# Surrogate-model predictions

Within ML-r2SCAN, Fe and Cd on each other's sites in Fe4Cd7Ga6 [C2/m] (charge: 0) is found to have an energy to exchange two nearby atoms of 0.55 eV.

the In₀.₂₅Al₀.₀₆₂₅Ga₀.₆₈₇₅N/InP interface, coherently strained to (0001)-oriented GaN was studied in ML-HSE06 with spin–orbit coupling (remark: this method failed a lab check), where its electron barrier from the first layer into the second equals 0.11 eV.

Within ML-r2SCAN, CaMgPO3N [Pnma] (temperature: 300) is found to have a mean lattice thermal conductivity with one isotope of each element at 300 K by the Boltzmann equation in r2SCAN of 3.3 W/(m K).

La₈CoNi₈Bi₇ [F-43m] was studied in ML-r2SCAN, where its predicted band gap equals 0.00 eV.

Within ML-r2SCAN, quasi-harmonic to first order, K₄Cr₂Ga₃C₂N [R3m] is found to have a mean linear thermal expansion at 300 K by r2SCAN of 19.4 10⁻⁶/K.

hexagonal Hf(10-11) on hexagonal MoS₂(0001) was studied in ML-r2SCAN+rVV10 with HSE06 band edges (remark: this method failed a lab check), where its electron barrier equals 0.67 eV.

Sc₅Sb₂As₂ [P-6m2] was studied in ML-r2SCAN, where its plasma frequency equals 2.18 eV.

Within ML-RPBE, a (10-10)-oriented Ta₅Ru₃N surface [P6₃/mcm] is found to have an adsorption energy of C by RPBE of 1.25 eV.

Within ML-r2SCAN, BaAg₆F₈ [R-3] is found to have a static dielectric constant of 12.7.

Al0.1875Ga0.8125Sb/In0.0625Al0.9375As on GaSb(001) was studied in ML-HSE06 with spin–orbit coupling (remark: this method failed a lab check), where its electron barrier from the first layer into the second equals -0.27 eV.

Within an ML model of the study of adsorption in HSE06 (starting from r2SCAN's structures), a (0001)-oriented TlTbS₂ surface [R-3m] is found to have an adsorption energy of H by HSE06 of 1.49 eV.

K₂BaMgSb₂ [Pmc2₁] was studied in ML-r2SCAN+rVV10, where its electron effective mass equals 0.28 m_e.